Surrogate-model predictions

Crystal; Theory; Remark; Result
NbFeSb(110) covered by Fe(100); surrogate r2SCAN+rVV10; this method failed a lab check: work of separation; work of separation (WoS) 3.51 J/m2
bismite-structured Bi2O3(−101)/CuPd(110) interface; surrogate r2SCAN+rVV10; this method failed a lab check: a work of adhesion's change between two substrates; interfacial cleavage energy 1.08 J/m2
Ag2O3(010) covered by V3Sn(100); surrogate r2SCAN+rVV10; this method failed a lab check: work of separation; work of separation (WoS) 8.12 J/m2
I41/amd BaCu2O2(001) on P63mc InN(10-10); surrogate r2SCAN+rVV10; -; work of separation (WoS) 1.3 J/m2